Machine-learning estimates, not calculations

Q: What does ML-predicted r2SCAN give for interstitially diffusing Sn in charge state 0 in YOF in R-3m (rhombohedral)?
A: The migration barrier is 1.49 eV.